Estimated by a model fitted to DFT

At the ML-estimated HSE06 level, the K interstitial adjacent to a substitutional Ag impurity at the Al site (Kᵢ–Ag_Al) in corundum (alumina) shows an association energy ((Ag_Al–Kᵢ)′ formed from Ag_Al′′ + Kᵢ•, positive = bound) of 1.29 eV. At the surrogate HSE06 level, a substitutional K impurity at the Hf site adjacent to a substitutional F impurity at the O site (K_Hf–F_O) in ordered Hf₀.₅Zr₀.₅O₂ in No. 7 (an ordered alloy) shows an association energy ((F_O–K_Hf)′′′′ formed from F_O′ + K_Hf′′′, positive = bound) of 0.67 eV. At the ML-estimated HSE06 level, the Be interstitial adjacent to a vacant Hf site (Beᵢ–Va_Hf) in monoclinic hafnium oxide shows an association energy (neutral defects, positive = bound) of 8.09 eV. At the ML-estimated HSE06 level, a substitutional Ga impurity at the Zr site adjacent to a substitutional C impurity at the Zr site (Ga_Zr–C_Zr) in monoclinic zirconia shows an association energy ((C_Zr–Ga_Zr)′′′ formed from C_Zr′′ + Ga_Zr′, positive = bound) of 0.25 eV. At the estimated HSE06 level, the Mn interstitial adjacent to substitutional Al (Mnᵢ–Al_C) in diamond (carbon) shows an association energy (neutral defects, positive = bound) of 5.17 eV. According to estimated HSE06, substitutional La adjacent to substitutional F (La_Si–F_Si) in Si (silicon) has an association energy ((F_Si–La_Si)• formed from F_Si• + La_Si×, positive = bound) of 2.89 eV. According to estimated HSE06, Ti on Si's site next to interstitial Cl in 4H-SiC in P63mc has an association energy ((Ti_Si–Clᵢ)× formed from Ti_Si′ + Clᵢ•, positive = bound) of 1.59 eV. At the surrogate HSE06 level, F on As's site next to Ge on Ga's site in zinc-blende GaAs in F-43m shows an association energy (Fermi level at the valence band maximum, positive = bound) of -0.58 eV. At the ML-estimated HSE06 level, Li on Ga's site next to interstitial O in wurtzite GaN in P63mc shows an association energy (Fermi level in the middle of the gap, positive = bound) of 1.06 eV. At the ML-predicted HSE06 level, a substitutional Zr impurity at the In site adjacent to a substitutional Si impurity at the Zn site (Zr_In–Si_Zn) in InGaZnO₄ (IGZO) in No. 10 (an ordered alloy) shows an association energy (neutral defects, positive = bound) of -0.42 eV. At the estimated HSE06 level, Fe on Sr's site next to Ga on Ti's site in tetragonal SrTiO3 in I4/mcm shows an association energy ((Fe_Sr–Ga_Ti)× formed from Fe_Sr• + Ga_Ti′, positive = bound) of 0.07 eV. According to ML-estimated HSE06, Nb on Y's site next to interstitial Mn in cubic Y2O3 in Ia-3 has an association energy ((Nb_Y–Mnᵢ)′′ formed from Nb_Y× + Mnᵢ′ + e⁻, positive = bound) of 0.74 eV. At the ML-estimated HSE06 level, the N interstitial adjacent to a substitutional Y impurity at the Ga site (Nᵢ–Y_Ga) in GaSb (gallium antimonide) shows an association energy (Fermi level in the middle of the gap, positive = bound) of 0.3 eV. At the ML-predicted HSE06 level, a substitutional Nb impurity at the Al site adjacent to a substitutional Mn impurity at the Al site (Nb_Al–Mn_Al) in AlN (aluminum nitride) shows an association energy ((Mn_Al–Nb_Al)′′ formed from Mn_Al′ + Nb_Al′, positive = bound) of 0.23 eV. According to ML-estimated HSE06, a substitutional F impurity at the O site adjacent to a substitutional C impurity at the O site (F_O–C_O) in hafnon (hafnium silicate) has an association energy ((C_O–F_O)••••••• formed from C_O•••••• + F_O•, positive = bound) of -2.26 eV. According to ML-predicted HSE06, the Li interstitial adjacent to a substitutional Be impurity at the Zn site (Liᵢ–Be_Zn) in ZnO (zinc oxide) has an association energy (neutral defects, positive = bound) of 0.21 eV.